# Output of a DFT surrogate for materials that may not exist

With ML-r2SCAN, against HSE06's band edges, we obtain for Cu in an interstitial position (Cu_i) in rhombohedral zinc metatitanate [R-3] a deepest defect energy level (above the VBM or below the CBM, whichever is closer) of 2.31 eV.

Calculations on H in an interstitial position (H_i) in orthorhombic Be3Ge2SiAs6 [Fdd2] with ML-r2SCAN+rVV10, against HSE06's band edges yield a deepest defect energy level (above the VBM or below the CBM, whichever is closer) of 0.53 eV.

With ML-r2SCAN+rVV10, against HSE06's band edges, we obtain for Ag in an interstitial position (Ag_i) in tetragonal Cs2SnI2Cl2 [I4/mmm] a deepest defect energy level (above the VBM or below the CBM, whichever is closer) of 0.50 eV.

With ML-r2SCAN+rVV10, against HSE06's band edges, we obtain for Si on As's site in LiMgAs [F-43m] a deepest defect energy level (above the VBM or below the CBM, whichever is closer) of 0.67 eV.

Calculations on a P substitutional on S (P_S) in tetragonal ordered Mg0.25Cd0.25Zn0.5S [P-4m2] with ML-r2SCAN, against HSE06's band edges yield a deepest defect energy level (above the VBM or below the CBM, whichever is closer) of 1.28 eV.

Calculations on a Ti substitutional on Sc (Ti_Sc) in trigonal PbSc2O6 [P-31m] with ML-r2SCAN, against HSE06's band edges yield a deepest defect energy level (above the VBM or below the CBM, whichever is closer) of 0.447 eV.

With ML-r2SCAN, against HSE06's band edges, we obtain for a Ge substitutional on Pa (Ge_Pa) in rhombohedral Li4Ta3PaO12 [R3] a deepest defect energy level (above the VBM or below the CBM, whichever is closer) of 1.41 eV.

With ML-r2SCAN, against HSE06's band edges, we obtain for an Ir substitutional on Po (Ir_Po) in trigonal Gd2PoS2 [P-3m1] a deepest defect energy level (above the VBM or below the CBM, whichever is closer) of 0.70 eV.